Values estimated by a neural network for real and hypothetical materials.

We ran ML-r2SCAN on the (11-2) CaFeO6PaSr surface in P2_1 and found that its specific surface energy is 1.12 J/m^2.

When Ba8PdPt3 in R-3m is calculated with ML-r2SCAN+rVV10, the shear modulus is 6.9 GPa.

When P4/mmm Ba2Nb5O9(001) on a Pbca ZnAs(001) substrate is calculated with ML-r2SCAN+rVV10 with HSE06 band edges (remark: this method failed a lab check), the Ec − EF at the interface is 0.34 eV.

When Ba5CHgRh in Cmme is calculated with ML-r2SCAN, the αV/3 at 300 K is 16.9 10⁻⁶/K.

When Ca2IrSn8 in P4/mmm is calculated with ML-r2SCAN, the formation energy per atom is -0.31 eV/atom.

When Cl5Cs2OPa in R3 is calculated with ML-r2SCAN+U, the electron band mass is 48 m_0.

When Na4YbZn2F12 in Immm is calculated with ML-r2SCAN, the estimated electronic band gap is 0.00 eV.

We ran ML-r2SCAN with HSE06 band edges on the Nb3Sn/InGaAs2(001) interface (remark: this method failed a lab check) and found that its Ec − EF at the interface is -0.04 eV.

When Np2Ru3Si in Cmmm is calculated with ML-r2SCAN, the formation energy per atom is -0.48 eV/atom.

When amorphous germanium-tellurium-selenium (24 at.% Ge, 62 at.% Te and 14 at.% Se) is calculated with ML-r2SCAN+rVV10 (remark: a learned potential made the glass), the formation energy per atom is 0.02 eV/atom.

When NaInTe2 in P321 (temperature: 300) is calculated with ML-r2SCAN+rVV10, the κL (avg., isotopically pure, 300 K, r2SCAN-BTE) is 0.50 W/m-K.

When amorphous As37Ge14Ga12S37 is calculated with ML-r2SCAN+D3 (remark: a learned potential made the glass), the estimated E_gap (excl. tail states) is 1.60 eV.

We ran ML-r2SCAN with HSE06 band edges on the arsenic self-interstitial in Al3As4In in P-43m (defect formation energy minimized over growth conditions) (remark: further charges may be stable) and found that its E_form (EF at midgap) is 3.33 eV.

When AsSeSi in C2 is calculated with ML-r2SCAN+rVV10, the formation energy per atom is -0.26 eV/atom.

When amorphous Fe55N29Mo9P7 is calculated with ML-r2SCAN (remark: a learned potential made the glass), the formation energy per atom is -0.04 eV/atom.

When AlLa3O6 in Cmc2_1 is calculated with ML-r2SCAN (remark: without LO-TO splitting), the ω_max(Γ) is 724 cm-1.